Estimates for ideal, clean interfaces

Task: estimate the ML-r2SCAN+rVV10 result for P63/mmc GaSe(0001) on I4/mmm Rb2CaH4(001).
Answer: work of separation (WoS) 0.21 J/m2

Task: estimate the ML-r2SCAN+rVV10 result for BaAg₂ (112) on a MoSi₂ (101) substrate.
Answer: work of separation (WoS) 2.16 J/m2

Q: What does ML-r2SCAN+rVV10 give for calcium hexaboride-structured LaB₆ (111) with a Ni (001) overlayer (remark: this method has passed no lab check, and failed one on pairs that react)?
A: The interfacial cleavage energy is 3.12 J/m2.

Task: estimate the ML-r2SCAN+rVV10 result for Ti-terminated orthorhombic perovskite-structured CaTiO₃ (010) with a Tl (0001) overlayer (remark: this method failed a lab check: a work of adhesion's change between two substrates).
Answer: interfacial cleavage energy 0.58 J/m2

Task: estimate the ML-r2SCAN+rVV10 result for Pt₂Te₃ (0001) on an ErMg (111) substrate.
Answer: work of separation (WoS) 2.33 J/m2

Q: What does ML-r2SCAN+rVV10 give for MoP₂ (010) on a ZnF₂ (110) substrate (remark: this method failed a lab check: work of separation)?
A: The work of separation (WoS) is 0.34 J/m2.

Task: estimate the ML-r2SCAN+rVV10 result for Cu₁₅Si₄ (100) on a LaBi (100) substrate.
Answer: work of separation (WoS) 1.61 J/m2

Task: estimate the ML-r2SCAN+rVV10 result for Fm-3m TbTe(100) on P6/mmm YCo5(0001).
Answer: work of separation (WoS) 2.31 J/m2

Q: What does ML-r2SCAN+rVV10 give for Fd-3m CoCr2O4(100) on Pm-3m ScF3(100)?
A: The work of separation (WoS) is 2.12 J/m2.

Q: What does ML-r2SCAN+rVV10 give for C2/m CuAl(11-2) on Pm-3m Ni3Ge(110)?
A: The work of separation (WoS) is 4.6 J/m2.

Q: What does ML-r2SCAN+rVV10 give for Gd₂BiO₂ (103) on an Ir₃Si₄ (100) substrate?
A: The work of separation (WoS) is 1.79 J/m2.

Task: estimate the ML-r2SCAN+rVV10 result for Pd (111) on a Hf (0001) substrate.
Answer: work of separation (WoS) 5.48 J/m2